Surrogate-model predictions

According to estimated r²SCAN+rVV10, orthorhombic GeSe(100) on top of perovskite SrBiO<sub>3</sub>(011) has a work of separation W<sub>sep</sub> of 0.55 J/m2.
At the estimated r²SCAN+rVV10 level, monoclinic Nb<sub>2</sub>O<sub>5</sub>(100) on top of hexagonal BaAgSb(0001) shows a work of separation W<sub>sep</sub> of 0.77 J/m2.